{"formula": "PtTe/monolayer InSe contact", "xc": "ML-r2SCAN+rVV10 with HSE06 band edges", "remark": "this method failed a lab check", "Schottky barrier height for electrons [eV]": 0.7}